Estimates, from a fitted model

Each compound, then its ML-estimated refraction index
CeCl3O9, 1.66
Sr$_{2}$CCl$_{2}$O$_{3}$, 1.66
NaGaS$_{2}$, 2.10
CuNiO$_{7}$Pr$_{2}$Sr$_{2}$, 2.20
Sr3Al2P6H6O18, 1.62
K$_{3}$CaTa$_{2}$H$_{10}$F$_{25}$, 1.35
TlCl$_{0.7}$H$_{0.3}$, 2.30
Ta2CuO6, 2.27
Si2HBrO7, 1.60
DyRhO$_{3}$, 2.74
C5Se3ClO5 (P21/c), 1.84
CsRbBe$_{2}$SeF$_{10}$, 1.38
Br6 Rb1 Rh1 Zn1, 1.94
Li16Ta2SeN8 (R-3), 2.24
KGdCr2O8, 1.94
KONa, 1.67
Sc$_{3}$Al$_{5}$O$_{12}$, 1.86
CaIn$_{2}$Si$_{2}$O$_{8}$, 1.76
AlSe (No. 187), 2.67
NaCdH$_{4}$Se$_{2}$Cl$_{3}$, 1.78
Li$_{1.5}$K$_{0.5}$MgC$_{2}$O$_{6}$ (No. 148), 1.60
H6CrN4, 1.95
CaGd(MnO$_{3}$)$_{2}$ (No. 15), 2.46
Rb$_{3}$LiSe$_{2}$O$_{8}$, 1.55
Li$_{2}$P$_{4}$Cu$_{3}$O$_{12}$F$_{4}$, 1.58
Nb$_{0.7}$P$_{0.3}$BO$_{4}$, 1.89
Lu$_{3}$Sn$_{5}$O$_{12}$, 2.21
CsRb$_{2}$PdF$_{5}$ (No. 127), 1.51
K5Fe3F14, 1.49
K$_{2}$Cd$_{2}$Te$_{2}$S$_{5}$O$_{22}$, 1.71
CsHfMgF7, 1.45
Rb$_{3}$Al$_{2}$As$_{3}$, 2.60